Estimates, from a fitted model

Columns: ML-estimated coefficient of thermal conductivity [W/(m K)]; ML-estimated modulus of compression [GPa]; ML-estimated volume per atom [Å³]; ML-estimated highest optical phonon frequency [cm⁻¹]; ML-estimated heat of formation [eV atom⁻¹]
intermetallic AlNbCo (F-43m) 11 186 14.47 374 -0.41
Ca2SiS4 2.6 47.0 24.0 536 -1.80
TlI3 (Pnma) 0.42 10.9 41.2 157 -0.35
SmFSeO 3.2 78 17.42 636 -3.05
CsLuSiS4 (P21) 1.0 25.4 26.5 555 -1.65
MgGa2GeO6 (R3) 6.5 170 10.28 787 -2.37
Tb2Se3CrO12 (Pnma) 1.9 67 13.86 923 -2.00
Pr3Ga5O12 (praseodymium gallium oxide) 6.4 162 12.51 751 -2.86
Rb8Er2Hf2S11 (rubidium erbium hafnium sulfide) 0.9 27.5 30.2 371 -1.81
MnAsSe3 3.4 32.6 23.8 292 -0.42
CsBiW2O8 (cesium bismuth tungsten oxide) (C2/c) 1.3 73 15.00 955 -2.06
RbP (rubidium phosphide) 1.2 18.9 31.4 430 -0.50
MgSbO 6.6 58 18.05 524 -1.69
CuNi4P12 (copper nickel phosphide) 5.7 128 14.84 482 -0.34
Ca4ErLa3O10 1.4 113 15.32 631 -3.56
SbSmO4 (C2/m) 5.6 148 13.53 770 -2.66
BaP3Fe3 3.9 77 17.15 396 -0.75
Na2ZrTeO6 3.7 138 11.91 830 -2.32
PdNi0.2Sn1.8S4 (palladium nickel tin sulfide) 1.8 66 20.7 353 -0.52
In0.95Si0.05 (indium silicide) 34 41.6 26.2 169 -0.02
Cs3Bi2Br6Cl3 0.22 13.3 36.9 244 -1.45
BaGeN2 5.9 102 16.29 823 -0.75
SrCd(SiO3)2 3.2 103 12.54 1040 -2.92
Tl4In2Ge2Se9 0.39 23.0 28.3 286 -0.46
ZrCdO3 5.2 159 12.91 653 -2.81
CaH4CrO6 2.2 39.4 10.68 2495 -1.68
Pr3Sc5O12 (praseodymium scandium oxide) 3.8 171 12.90 682 -3.90
KDyF4 (potassium dysprosium fluoride) 3.2 56 15.37 416 -4.00
GaSe2 2.1 29.6 25.5 307 -0.61
ScNiP (scandium nickel phosphide) 6.8 152 14.03 370 -1.26
Zn3BaMoBiS (I4mm) 1.2 50 23.0 325 -0.57
ZnInNO 17 132 13.70 635 -0.92